Surrogate-model predictions for materials that may not exist (not calculations):

When CaMgSiO4 (space group Pnma) is calculated with ML-r²SCAN (remark: without LO-TO splitting), the highest zone-center phonon is 986 cm⁻¹.

We ran ML-r²SCAN on a neutral nitrogen vacancy in ZnAl3GeN5 (space group P21) (N-rich) and found that its formation energy is 4.53 eV.